Machine-learning estimates, not calculations

## antiperovskite Na3OCl(110) on a tetragonal HfO2(101) substrate
ML-estimated r2SCAN+rVV10 results
ideal work of separation: 0.5 J m-2

## L12 HfIr3(111) on a hcp Os(0001) substrate
ML-estimated r2SCAN+rVV10 results
ideal work of separation: 6.5 J m-2

## rhombohedral HgIn(10-14) on a cubic Ba3SnO(100) substrate
ML-estimated r2SCAN+rVV10 results
ideal work of separation: 1.5 J m-2

## cubic YPt3(110) on a cubic LaNi2(110) substrate
ML-estimated r2SCAN+rVV10 results
ideal work of separation: 4 J m-2

## hexagonal Pt2Ge(10-11) on a fluorite-type PtIn2(110) substrate
ML-estimated r2SCAN+rVV10 results
ideal work of separation: 2.4 J m-2

## P42/mnm MgF2(110) on Fm-3m RbI(110)
ML-estimated r2SCAN+rVV10 results
ideal work of separation: 0.4 J m-2

## hexagonal Dy(10-10) on a tetragonal BaWO4(001) substrate
ML-estimated r2SCAN+rVV10 results
remark: this method failed a lab check: work of separation
ideal work of separation: 1.3 J m-2

## tetragonal SrGa4(101) on a hexagonal Co(0001) substrate
ML-estimated r2SCAN+rVV10 results
ideal work of separation: 3 J m-2

## orthorhombic Pd7Se4(100) on a tetragonal ZrS(001) substrate
ML-estimated r2SCAN+rVV10 results
ideal work of separation: 1.3 J m-2

## Li(110) on VB(111) (CrB structure)
ML-estimated r2SCAN+rVV10 results
remark: this method has passed no lab check, and failed one on pairs that react
ideal work of separation: 2.2 J m-2

## tetragonal Ta3B2(100) on a fcc Al(100) substrate
ML-estimated r2SCAN+rVV10 results
ideal work of separation: 4.1 J m-2

## hexagonal BN(0001) on a cubic AlP(110) substrate
ML-estimated r2SCAN+rVV10 results
ideal work of separation: 0.3 J m-2

## tetragonal Co2B(101) on a cubic LaPt2(100) substrate
ML-estimated r2SCAN+rVV10 results
ideal work of separation: 3.2 J m-2

## orthorhombic GaO2H(100) on an orthorhombic Al4CO4(010) substrate
ML-estimated r2SCAN+rVV10 results
ideal work of separation: 1.1 J m-2

## D022 NbGa3(001) on an orthorhombic Zr2Se(100) substrate
ML-estimated r2SCAN+rVV10 results
ideal work of separation: 2.3 J m-2

## Fm-3m CaSe(100) on Fm-3m SnF3(100)
ML-estimated r2SCAN+rVV10 results
ideal work of separation: 0.6 J m-2

## cubic ScPd3(111) on a cubic LaB6(111) substrate
ML-estimated r2SCAN+rVV10 results
ideal work of separation: 3.3 J m-2

## cubic Co2MnGa(100) on a cubic RbAu(100) substrate
ML-estimated r2SCAN+rVV10 results
remark: this method failed a lab check: work of separation
ideal work of separation: 1.7 J m-2

## K(110) on a Ca-terminated orthorhombic perovskite-structured CaSnO3(010) substrate
ML-estimated r2SCAN+rVV10 results
remark: this method failed a lab check: a work of adhesion's change between two substrates
ideal work of separation: 0.5 J m-2

## Fm-3m Pb(100) on Fm-3m Ir(110)
ML-estimated r2SCAN+rVV10 results
ideal work of separation: 3 J m-2

## hexagonal Tc(0001) on a hexagonal YGa2(0001) substrate
ML-estimated r2SCAN+rVV10 results
ideal work of separation: 3.3 J m-2

## Ni(111) on an orthorhombic perovskite-structured CaSnO3(001) substrate
ML-estimated r2SCAN+rVV10 results
remark: this method failed a lab check: a work of adhesion's change between two substrates
ideal work of separation: 2.1 J m-2

## tetragonal SrMoO4(112) on an orthorhombic Sr2PdO3(001) substrate
ML-estimated r2SCAN+rVV10 results
ideal work of separation: 0.8 J m-2

## Ca(001) on Ta2O5(100) (B-type pentoxide structure)
ML-estimated r2SCAN+rVV10 results
remark: this method failed a lab check: a work of adhesion's change between two substrates
ideal work of separation: 1.7 J m-2